Estimated by a model fitted to DFT

estimated HSE06 predicts that the Lu-on-Si substitution and a single Zr vacancy side by side in zircon (ZrSiO4) (remark: shallow levels aren't counted) has a -1/-2 ionization level above the VBM of 2 eV.
surrogate HSE06 predicts that a complex of substitutional Cl on the S sublattice and substitutional Zn on the Mo sublattice in bulk 2H-MoS2 (remark: shallow levels aren't counted) has a thermodynamic charge transition level (0/-1) from the valence band of 0.25 eV.
ML-predicted HSE06 gives an Al_Si substitution next to copper on the silicon site in α-quartz SiO2 (remark: shallow levels aren't counted) a -3/-4 charge-state transition energy above the VBM of 5.84 eV.
ML-HSE06 predicts that the nearest-neighbour configuration of a single La atom replacing Zr and Na at a site normally held by Zr in monoclinic ZrO2 (remark: shallow levels aren't counted) has a position of the +1/0 level above the VBM of 0.63 eV.
surrogate HSE06 gives Sn substituting for Ge and the As-on-O substitution on neighbouring sites in rutile GeO2 (remark: shallow levels aren't counted) an energy of the +1/0 transition above the valence band top of 1.65 eV.
ML-estimated HSE06 gives the Nb_In substitutional defect and the B-on-In substitution on neighbouring sites in cubic InP [F-43m] (remark: shallow levels aren't counted) a thermodynamic +2/+1 level above the valence band of 0.73 eV.
ML-estimated HSE06 gives a complex of substitutional Si on the F site and the Ga_F substitutional defect at nearest-neighbour separation in fluorite CaF2 (remark: shallow levels aren't counted) a location of ε(+3/+1) above the valence band edge of 4.19 eV.
ML-HSE06 gives a complex of Be at an Al site and K at an Al site in theta-Al2O3 (remark: shallow levels aren't counted) a +2/+1 charge-state transition energy above the VBM of 0.29 eV.
ML-predicted HSE06 gives Fe at a site normally held by Hf and Se at a site normally held by O side by side in polar orthorhombic HfO2 (remark: shallow levels aren't counted) a location of ε(+1/-1) above the valence band edge of 2.1 eV.
surrogate HSE06 predicts that the Na_i-Na_i complex in β-Si3N4 [P63/m] (remark: shallow levels aren't counted) has a +2/0 ionization level above the VBM of 3.78 eV.
surrogate HSE06 gives a single Ca atom replacing In with the In vacancy as its nearest neighbour in bixbyite In2O3 (remark: shallow levels aren't counted) a thermodynamic 0/-1 level above the valence band of 1.48 eV.
ML-HSE06 gives Si occupying one C site immediately neighbouring B at a site normally held by C in diamond (remark: shallow levels aren't counted) a E(0/-1) − E_VBM of 1.66 eV.